tetragonal TiGa3(112) on top of tetragonal Ga2AsP(001) [zincblende (100)] by ML-r2SCAN+rVV10 (remark: this method failed a lab check) -> work of separation (WoS) 1.7 J/m2
cubic HoAs(100) on top of trigonal BaZnO2(10-10) by ML-r2SCAN+rVV10 (remark: this method failed a lab check) -> work of separation (WoS) 1.5 J/m2